Within ML-HSE06, the (101) surface of TlAlAs2 (space group P-4m2) (from the bulk band edges) is found to have an ionization potential of 5.09 eV. Within ML-r2SCAN+rVV10, the (10-14) surface of Ca2LaPaS6 (space group R3) (from the bulk band edges) is found to have an ionization potential of 6.07 eV. Within ML-HSE06, the (0001) surface of RbTa3O6(SeO3)2 (space group P-3m1) (from the bulk band edges) is found to have an ionization potential of 6.49 eV. The (10-1) surface of NaYBeF6 (space group P2_1/m) (from the bulk band edges) was studied in ML-HSE06, where its ionization potential equals 10.59 eV. The (010) surface of Tl8FeS7 (space group P-1) (from the bulk band edges) was studied in ML-HSE06, where its ionization potential equals 4.51 eV. The (010) surface of layered perovskite strontium pyroniobate (space group Cmc2_1) (from the bulk band edges) was studied in ML-HSE06, where its ionization potential equals 7.63 eV. The (001) surface of Be3Mn2O7 (space group P1) (from the bulk band edges) was studied in ML-HSE06, where its ionization potential equals 8.11 eV. Within ML-r²SCAN, the (110) surface of Mg4B6O12Se (space group I-43m) (from the bulk band edges) is found to have an ionization potential of 7.44 eV. The (010) surface of K2AcCrSi2S8 (space group Pnma) (from the bulk band edges) was studied in ML-HSE06, where its ionization potential equals 5.40 eV. Within ML-HSE06, the (011) surface of Rh2SnBr8 (space group P-1) (from the bulk band edges) is found to have an ionization potential of 6.97 eV. Within ML-r²SCAN, the (100) surface of Zn2GaS2N (space group Cmc2_1) (from the bulk band edges) is found to have an ionization potential of 6.11 eV. The (01-12) surface of sodium yttrium sulfide (space group R-3m) (from the bulk band edges) was studied in ML-HSE06, where its ionization potential equals 6.19 eV. The (001) surface of Cs2PGe2 (space group Cmcm) (from the bulk band edges) was studied in ML-HSE06, where its ionization potential equals 2.28 eV. The (010) surface of magnesium zirconium molybdate (space group Pna2_1) (from the bulk band edges) was studied in ML-r²SCAN, where its ionization potential equals 9.83 eV. Within ML-HSE06, the (110) surface of Mg4Se3S (space group Pmn21) (from the bulk band edges) is found to have an ionization potential of 6.96 eV. Within ML-r²SCAN, the (110) surface of lithium aluminum diselenide (space group I-42d) (from the bulk band edges) is found to have an ionization potential of 6.47 eV. The (212) surface of Rb2NaSmF6 (space group P-1) (from the bulk band edges) was studied in ML-r²SCAN (remark: 4f levels left out), where its ionization potential equals 8.13 eV. The (10-14) surface of SrZr4(SbO4)6 (space group R-3) (from the bulk band edges) was studied in ML-r²SCAN, where its ionization potential equals 7.41 eV. The (001) surface of Ba2MgN2 (space group I4/mmm) (from the bulk band edges) was studied in ML-r²SCAN, where its ionization potential equals 1.72 eV. Within ML-HSE06, the (101) surface of Ag2SeBr6 (space group P4/mnc) (from the bulk band edges) is found to have an ionization potential of 6.80 eV. Within ML-HSE06, the (001) surface of distrontium silicide (space group Pnma) (from the bulk band edges) is found to have an ionization potential of 2.52 eV. Within ML-HSE06, the (0001) surface of HgSnTeO6 (space group P-31c) (from the bulk band edges) is found to have an ionization potential of 8.18 eV. Within ML-r²SCAN, the (0001) surface of CaSn(SO4)2 (space group P-3m1) (from the bulk band edges) is found to have an ionization potential of 6.06 eV. Within ML-r²SCAN, the (010) surface of ZnP3 (space group Aea2) (from the bulk band edges) is found to have an ionization potential of 5.07 eV.